- NbAu2As3 (space group Pmc21): ML-r2SCAN meta-GGA predicted bandgap 0.00 eV
- Ca3GeS2Se2 (space group No. 166): ML-r2SCAN meta-GGA electronic part of the relative permittivity at the r²SCAN level 6.82
- β-In0.25Ga1.75O3/β-Al1.25Ga0.75O3 grown on β-AlGaO3(010): an ML model of a dielectric-dependent hybrid + SOC (remark: this method failed a lab check) valence-band edge of the first layer above that of the second layer 0.09 eV
- indium monotelluride (space group No. 166), nitrogen substitutional on tellurium (NTe): ML-HSE06 hybrid DFT (remark: further charges may be stable) acceptor ionization energy (1-/0) 0.06 eV
- CaS4Sc2 (space group No. 62), magnesium substitutional on scandium (MgSc): ML-r2SCAN with HSE06 band edges (remark: further charges may be stable) donor level (0/1+) above E_v 0.09 eV
- AuSc2Si3 (space group No. 59): ML-r2SCAN meta-GGA mean linear CTE at 300 K 11.4 10⁻⁶/K
- Al14LiNi7PdTb7 (space group No. 99): ML-r2SCAN meta-GGA (remark: 4f levels left out) predicted bandgap 0.00 eV
- In8Mg4Ni3 (space group No. 115): ML-r2SCAN meta-GGA predicted bandgap 0.00 eV
- Ca2Hf3MgO9 (space group No. 25): ML-GW (G₀W₀@r2SCAN) predicted bandgap 6.46 eV
- fcc Pt(111) on tetragonal RbAlF4(001): ML-r2SCAN+rVV10 with HSE06 band edges (remark: this method failed a lab check) Schottky barrier to the conduction band 5.58 eV
- La17O48Sc15 (space group No. 2): ML-r2SCAN meta-GGA (remark: without LO-TO splitting) top zone-centre optical mode 686 cm⁻¹
- Ni(001)/X2 oxyorthosilicate-structured Y2SiO5(001) stack: ML-r2SCAN+rVV10 (remark: this method failed a lab check) interface separation energy 1.35 J m-2
- Ga4Rh4Ta3 (space group No. 71), (001) surface: ML-r2SCAN meta-GGA WF 4.41 eV
- a-Hf0.76La0.16Si0.08O0.82N0.73: ML-r2SCAN+rVV10 (remark: a learned potential made the glass) density 8.83 g/cm³
- AlGeMgN3 (space group No. 4), (11-2) surface: ML-r2SCAN meta-GGA γ_surf 2.02 J m-2
- Cu2InBS4 (space group Ama2): ML-GW (G₀W₀@r2SCAN) predicted bandgap 1.63 eV